crystal; functional; remark; E [GPa]
amorphous titanium phosphorus tantalum oxide (P/(Ti+P+Ta) = 0.25, Ta/(Ti+P+Ta) = 0.05); ML-r2SCAN+rVV10; a learned potential made the glass; 89